Predictions of a model fitted to DFT for materials that may not exist (not calculations):

ML-DFT (r2SCAN) gives Y4Pt3Ag (P4/mmm) an elastic tensor component C12 of 80 GPa.

ML-DFT (r2SCAN) gives cubic AgTaSb (F-43m) an elastic tensor component C12 of 91 GPa.

ML-DFT (r2SCAN) predicts that CaY3Zn2AgW2 (R-3m) has an elastic tensor component C12 of 56 GPa.

ML-DFT (r2SCAN) gives orthorhombic V3MoCr4 (Pmmm) an elastic tensor component C12 of 76 GPa.

ML-DFT (r2SCAN) predicts that TaSi12Sn3W2 (P4mm) has an elastic tensor component C12 of 80 GPa.

ML-r²SCAN+U gives Y2MgCuO6 (C2/m) an elastic tensor component C12 of 99 GPa.

ML-DFT (r2SCAN) gives monoclinic Ba8Ag2P (C2/m) an elastic tensor component C12 of 6 GPa.

ML-DFT (r2SCAN) predicts that tetragonal FeCo2Pt6Rh (I41/a) has an elastic tensor component C12 of 194 GPa.

ML-DFT (r2SCAN) gives cubic Ni21InB20 (Pm-3m) an elastic tensor component C12 of 164 GPa.

ML-r²SCAN+rVV10 and r²SCAN gives tetragonal HgCdZn2Se4 (I-42m) an elastic tensor component C12 of 51 GPa.

ML-DFT (r2SCAN) predicts that tetragonal Mg3BeO4 (P4/mmm) has an elastic tensor component C12 of 99 GPa.

ML-DFT (r2SCAN) predicts that orthorhombic Co2N (dicobalt nitride) (Cmmm) has an elastic tensor component C12 of 133 GPa.

ML-DFT (r2SCAN) predicts that trigonal Ca3Mn3Zn6CuAg5 (P3m1) has an elastic tensor component C12 of 54 GPa.

ML-DFT (r2SCAN) gives orthorhombic Ba4RhGe3 (Pmm2) an elastic tensor component C12 of 22 GPa.

ML-DFT (r2SCAN) predicts that monoclinic ZnP3O9 (Cc) has an elastic tensor component C12 of 21 GPa.

ML-DFT (r2SCAN) predicts that monoclinic La4Co2P5 (C2/m) has an elastic tensor component C12 of 50 GPa.

ML-r²SCAN+U predicts that monoclinic Rb2MgNp3O12 (C2/m) has an elastic tensor component C12 of 37 GPa.

ML-DFT (r2SCAN) gives tetragonal TaNbN (I4/m) an elastic tensor component C12 of 192 GPa.

ML-r²SCAN+rVV10 gives tetragonal BaSrCu2Ni2Sn2O2 (P4/mmm) an elastic tensor component C12 of 63 GPa.

ML-DFT (r2SCAN) gives monoclinic K(H3PO4)(H2PO4) (P21/c) an elastic tensor component C12 of 14 GPa.

ML-r²SCAN+rVV10 predicts that MgZn3O4 (Pm-3m) has an elastic tensor component C12 of 143 GPa.

ML-r²SCAN+U predicts that tetragonal ZnScBiO4 (P4122) has an elastic tensor component C12 of 87 GPa.

ML-DFT (r2SCAN) predicts that triclinic AgPIrO5 (P-1) has an elastic tensor component C12 of 83 GPa.

ML-DFT (r2SCAN) gives Sr2Pd5SnB2 (P4/mbm) an elastic tensor component C12 of 85 GPa.

ML-DFT (r2SCAN) predicts that tetragonal Al14Si12Ag7Mo3 (I-42m) has an elastic tensor component C12 of 75 GPa.

ML-DFT (r2SCAN) gives tetragonal LaNiRhAlAs (P4/nmm) an elastic tensor component C12 of 80 GPa.

ML-r²SCAN+rVV10 predicts that SrZnSnSe4 (Ama2) has an elastic tensor component C12 of 20 GPa.

ML-r²SCAN+rVV10 predicts that tetragonal RbNaO (P4/nmm) has an elastic tensor component C12 of 23 GPa.

ML-DFT (r2SCAN) predicts that orthorhombic ScRuPtCo (Pmmm) has an elastic tensor component C12 of 152 GPa.

ML-DFT (r2SCAN) gives monoclinic Sr2Cu(AsO4)2 (P21/c) an elastic tensor component C12 of 45 GPa.

ML-DFT (r2SCAN) gives SmPtSn (Pnma) an elastic tensor component C12 of 67 GPa.

ML-DFT (r2SCAN) gives rhombohedral Ti4TaS8 (R-3m) an elastic tensor component C12 of 36 GPa.